{"formula": "Ca2MgPt7Ge3", "sg": "I-4m2", "xc": "ML-r2SCAN meta-GGA", "shear modulus [GPa]": 50}
{"formula": "Cr2Co5Ni4Pt", "sg": "R-3m", "xc": "ML-r2SCAN meta-GGA", "shear modulus [GPa]": 99}
{"formula": "Tl3Mn2CrS6", "sg": "C2/m", "xc": "ML-r2SCAN meta-GGA", "shear modulus [GPa]": 24.3}
{"formula": "Zr2CoCuSn2", "sg": "P4", "xc": "ML-r2SCAN+rVV10", "shear modulus [GPa]": 72}